Estimated by a model fitted to DFT

* cubic PdAs₂(100)/hexagonal Pt₂B(0001): ML-estimated r2SCAN+rVV10 work of separation per unit area 2.6 J m-2
* Hf(0001) deposited on MoO₂(010): ML-estimated r2SCAN+rVV10 (remark: this method has passed no lab check, and failed one on pairs that react) interface separation energy 4.24 J m-2
* hexagonal TlInS₂(0001)/hexagonal InGaO₃(0001): ML-estimated r2SCAN+rVV10 work of separation per unit area 0.33 J m-2
* cubic Au(100)/cubic HfMo₂(111): ML-estimated r2SCAN+rVV10 work of separation per unit area 4.24 J m-2
* trigonal ZrTe₂(0001)/orthorhombic Cu₃Al(100): ML-estimated r2SCAN+rVV10 work of separation per unit area 0.86 J m-2
* P-6c2 BaTiSi3O9(0001) on P-3m1 SnS2(0001): ML-estimated r2SCAN+rVV10 work of separation per unit area 0.31 J m-2
* tetragonal Pa(110)/cubic Co₂FeAl(100): ML-estimated r2SCAN+rVV10 work of separation per unit area 5.44 J m-2
* Fm-3m Ni(110) on Fm-3m Rh(100): ML-estimated r2SCAN+rVV10 work of separation per unit area 4.29 J m-2
* Sr(001) deposited on TaC(110): ML-estimated r2SCAN+rVV10 (remark: this method has passed no lab check, and failed one on pairs that react) interface separation energy 2.68 J m-2
* cubic HfRu(100)/tetragonal InGaP₂(112) [zincblende (110)]: ML-estimated r2SCAN+rVV10 (remark: this method failed a lab check: work of separation) work of separation per unit area 3.54 J m-2
* hexagonal Ti₂GaN(10-10)/cubic BaF₂(110): ML-estimated r2SCAN+rVV10 (remark: this method failed a lab check: work of separation) work of separation per unit area 0.8 J m-2
* cubic MgO(100)/rhombohedral CuFeO₂(01-12): ML-estimated r2SCAN+rVV10 work of separation per unit area 1.73 J m-2
* P6/mmm TiB2(10-12) on P63/mmc NiSb(10-11): ML-estimated r2SCAN+rVV10 work of separation per unit area 3.59 J m-2
* Cmcm SrSn(111) on Pbam Ru5Si3(010): ML-estimated r2SCAN+rVV10 work of separation per unit area 2.41 J m-2
* NiAl(110) deposited on YF₃(001): ML-estimated r2SCAN+rVV10 (remark: this method failed a lab check: a work of adhesion's change between two substrates) interface separation energy 0.64 J m-2
* Pm-3m YAg(100) on I-42d ZnSnAs2(110): ML-estimated r2SCAN+rVV10 (remark: this method failed a lab check: work of separation) work of separation per unit area 2.64 J m-2
* cubic NdZn(111)/tetragonal WB(001): ML-estimated r2SCAN+rVV10 work of separation per unit area 3.08 J m-2
* cubic Na(100)/cubic YSe(100): ML-estimated r2SCAN+rVV10 work of separation per unit area 0.45 J m-2
* Ir(111) deposited on BaF₂(110): ML-estimated r2SCAN+rVV10 (remark: this method failed a lab check: a work of adhesion's change between two substrates) interface separation energy 0.5 J m-2
* tetragonal CuAu(101)/rhombohedral Ca₂AsI(10-14): ML-estimated r2SCAN+rVV10 (remark: this method failed a lab check: work of separation) work of separation per unit area 1.21 J m-2
* tetragonal K₂UO₄(001)/tetragonal BaO₂(110): ML-estimated r2SCAN+rVV10 work of separation per unit area 0.6 J m-2
* hexagonal Ho(0001)/cubic Cr₃Si(110): ML-estimated r2SCAN+rVV10 work of separation per unit area 4.14 J m-2
* P63/mmc Pt2Si3(10-10) on Pm-3m SrTiO3(100): ML-estimated r2SCAN+rVV10 (remark: this method failed a lab check: work of separation) work of separation per unit area 1.47 J m-2
* Cr(110) deposited on Si-terminated Mo₅Si₃(110): ML-estimated r2SCAN+rVV10 (remark: this method has passed no lab check, and failed one on pairs that react) interface separation energy 3.86 J m-2
* cubic TmIn₃(100)/hexagonal Na₃Sb(0001): ML-estimated r2SCAN+rVV10 (remark: this method failed a lab check: work of separation) work of separation per unit area 0.72 J m-2
* tetragonal FePt(101)/cubic ZrB₁₂(111): ML-estimated r2SCAN+rVV10 work of separation per unit area 4.69 J m-2
* cubic Ta(110)/monoclinic Cu₂SnS₃(010): ML-estimated r2SCAN+rVV10 (remark: this method failed a lab check: work of separation) work of separation per unit area 3.44 J m-2
* tetragonal Ir₃Si(001)/rhombohedral NiS(11-20): ML-estimated r2SCAN+rVV10 work of separation per unit area 2.71 J m-2
* cubic NbRh₃(111)/monoclinic NbSb₂(10-1): ML-estimated r2SCAN+rVV10 work of separation per unit area 2.66 J m-2
* P63/mmc CuS(0001) on P63mc ZnS(10-10) [4H polytype]: ML-estimated r2SCAN+rVV10 (remark: this method failed a lab check: work of separation) work of separation per unit area 1.12 J m-2
* hexagonal YCu₅(10-10)/tetragonal AgTaF₆(001): ML-estimated r2SCAN+rVV10 (remark: this method failed a lab check: work of separation) work of separation per unit area 1.71 J m-2
* cubic NdCd(100)/cubic TiRe(111): ML-estimated r2SCAN+rVV10 work of separation per unit area 3.71 J m-2